Surrogate-model predictions.

Ca3SnO in Pm-3m / ML-r2SCAN / average acoustic velocity 4.07 km s⁻¹
ZnBe$_{4}$S$_{5}$ in Pna2$_{1}$ / ML-r²SCAN+rVV10 / average acoustic velocity 5.06 km s⁻¹
HfNi$_{3}$B$_{4}$ in Pmm2 / ML-r2SCAN / average acoustic velocity 4.33 km s⁻¹
La$_{2}$NiK$_{2}$ in P6$_{3}$/mmc / ML-r²SCAN+rVV10 / average acoustic velocity 1.46 km s⁻¹
Sr$_{3}$Sc$_{2}$TaO$_{9}$ in P$\bar{3}$m1 / ML-r²SCAN+U / average acoustic velocity 4.37 km s⁻¹
Mg$_{4}$TiCu$_{5}$ in P4/mmm / ML-r2SCAN / average acoustic velocity 3.28 km s⁻¹
Ti$_{2}$Al in Pmma / ML-r2SCAN / average acoustic velocity 4.38 km s⁻¹
ZrTa$_{2}$S$_{4}$ in C2/m / ML-r2SCAN / average acoustic velocity 3.22 km s⁻¹
Y6ZnTe5 in C2/m / ML-r2SCAN / average acoustic velocity 2.72 km s⁻¹
Pd4GeIr3 in Aea2 / ML-r2SCAN / average acoustic velocity 2.45 km s⁻¹
Pd4SiP8 in I41/a / ML-r2SCAN / average acoustic velocity 3.62 km s⁻¹
Ba15Si4Ir5 in Cmmm / ML-r2SCAN / average acoustic velocity 1.46 km s⁻¹
TaPt$_{6}$Cu in P4/mmm / ML-r2SCAN / average acoustic velocity 2.46 km s⁻¹
PrSiB$_{4}$ in R$\bar{3}$ / ML-r2SCAN / average acoustic velocity 5.55 km s⁻¹
Fe$_{8}$Ni$_{5}$Pt$_{5}$Au$_{2}$ in Pm / ML-r2SCAN / average acoustic velocity 2.49 km s⁻¹
K2Co3(P2O7)2 in C2/c / ML-r²SCAN+U / average acoustic velocity 3.73 km s⁻¹
Y$_{2}$Ti$_{2}$O$_{5}$Se$_{2}$ in I4/mmm / ML-r2SCAN / average acoustic velocity 3.60 km s⁻¹
La$_{3}$Rh$_{4}$Sn$_{2}$ in C2/m / ML-r2SCAN / average acoustic velocity 1.86 km s⁻¹
Ga3Sn in Pmmn / ML-r2SCAN / average acoustic velocity 1.66 km s⁻¹
LaNbCr$_{4}$ in R3m / ML-r2SCAN / average acoustic velocity 2.47 km s⁻¹
Y$_{2}$Ga$_{9}$Ag$_{3}$Pd$_{5}$ in P4/mmm / ML-r2SCAN / average acoustic velocity 2.09 km s⁻¹
MgYNi2Ge2 in P-3m1 / ML-r2SCAN / average acoustic velocity 3.36 km s⁻¹
ScTi$_{2}$C$_{3}$ in I4/mmm / ML-r2SCAN / average acoustic velocity 6.29 km s⁻¹
CrRhO$_{4}$ in Cmmm / ML-r²SCAN+U / average acoustic velocity 4.67 km s⁻¹
Sr$_{2}$BiAlO$_{5}$ in P2$_{1}$ / ML-r2SCAN / average acoustic velocity 2.84 km s⁻¹
Ta$_{2}$Fe$_{3}$Ru in R$\bar{3}$m / ML-r2SCAN / average acoustic velocity 2.96 km s⁻¹
Ca$_{2}$Zr$_{2}$CuAgSe$_{3}$S$_{3}$ in P$\bar{1}$ / ML-r²SCAN+rVV10 / average acoustic velocity 2.70 km s⁻¹
Ca$_{2}$C in P4/mmm / ML-r2SCAN / average acoustic velocity 3.63 km s⁻¹
SrCaGeGa in F$\bar{4}$3m / ML-r2SCAN / average acoustic velocity 2.65 km s⁻¹
ScTiZr in P4/nmm / ML-r2SCAN / average acoustic velocity 3.07 km s⁻¹
Nd3NiGaSe7 in P63 / ML-r2SCAN / average acoustic velocity 2.31 km s⁻¹
La$_{4}$Ru$_{2}$Pd in Fdd2 / ML-r2SCAN / average acoustic velocity 1.48 km s⁻¹